Task: estimate the ML-r²SCAN+U result for Na₂CoSnO₄ (space group Cmcm).
Answer: distance to the next conduction band of its spin 1.27 eV

Task: estimate the ML-r²SCAN+U shifted to the HSE06 gap result for BaMn(SO₄)₂ (space group C2/m).
Answer: efficiency of an ideal solar cell 0.5 μm thick by direct absorption 0.0 %